Machine-learning estimates, not calculations

film of tetragonal GeO$_2$(100) on SrHCl(001) | ML-predicted r2SCAN+rVV10 | work of separation 0.3 J/m²
film of SrHfO$_3$(010) on BaMoO$_4$(001) | ML-predicted r2SCAN+rVV10 | work of separation 1.5 J/m²
film of Ni$_3$P(110) on TbAs(100) | ML-predicted r2SCAN+rVV10 | work of separation 1.9 J/m²
film of SnO(001) on Cs$_2$ZrCl$_6$(100) | ML-predicted r2SCAN+rVV10 | work of separation 0.2 J/m²
P6/mmm LaGa2(10-12) on Cmcm YSi(010) | ML-predicted r2SCAN+rVV10 | work of separation 1.6 J/m²
film of CuAu$_3$(111) on MgI$_2$(0001) | ML-predicted r2SCAN+rVV10 (remark: this method failed a lab check: work of separation) | work of separation 0.4 J/m²
film of V$_3$B$_2$(100) on Nb$_6$C$_5$(11-1) | ML-predicted r2SCAN+rVV10 | work of separation 4.7 J/m²
R-3c Ni3C(01-12) on Fm-3m CaO(100) | ML-predicted r2SCAN+rVV10 (remark: this method failed a lab check: work of separation) | work of separation 1.5 J/m²
P4/mmm FeNi(100) on P63/mmc NbSe2(0001) | ML-predicted r2SCAN+rVV10 | work of separation 2 J/m²
film of Ga$_2$AsP(100) [zincblende (110)] on Na$_3$OCl(110) | ML-predicted r2SCAN+rVV10 | work of separation 0.8 J/m²
film of Na$_2$O(111) on SrCN$_2$(11-20) | ML-predicted r2SCAN+rVV10 | work of separation 0.5 J/m²
film of KPrO$_2$(0001) on PtS(100) | ML-predicted r2SCAN+rVV10 | work of separation 1 J/m²
film of Y$_3$Ge$_5$(011) on Pt(100) | ML-predicted r2SCAN+rVV10 | work of separation 4.2 J/m²
film of TiSi$_2$(010) (Fddd) on NbTe$_4$(111) | ML-predicted r2SCAN+rVV10 | work of separation 1.5 J/m²
film of NdAlO$_3$(10-14) on Sr$_3$BiN(110) | ML-predicted r2SCAN+rVV10 | work of separation 0.9 J/m²
Fd-3m LaRh2(111) on P63/mmc LiO(0001) | ML-predicted r2SCAN+rVV10 (remark: this method failed a lab check: work of separation) | work of separation 4.2 J/m²
film of ZrSiS(001) on Zr$_2$Se(010) | ML-predicted r2SCAN+rVV10 | work of separation 1.6 J/m²
P4/mmm TiAl(001) on P6/mmm ThNi2(0001) | ML-predicted r2SCAN+rVV10 | work of separation 5 J/m²
film of Nb$_2$GaC(0001) on GaAs(111)A | ML-predicted r2SCAN+rVV10 (remark: this method failed a lab check: work of separation) | work of separation 3.1 J/m²
Pm-3m TmTl(110) on Fd-3m LiZn(110) | ML-predicted r2SCAN+rVV10 | work of separation 1.7 J/m²
film of Hf$_2$Si(211) on Li$_2$AgSb(110) | ML-predicted r2SCAN+rVV10 (remark: this method failed a lab check: work of separation) | work of separation 1.8 J/m²
film of NiSb$_2$(010) on LaMg(100) | ML-predicted r2SCAN+rVV10 | work of separation 3 J/m²
film of PbF$_2$(111) on LaOBr(001) | ML-predicted r2SCAN+rVV10 | work of separation 0.2 J/m²
film of MnIr(110) on Cu$_2$SnS$_3$(010) | ML-predicted r2SCAN+rVV10 (remark: this method failed a lab check: work of separation) | work of separation 2.5 J/m²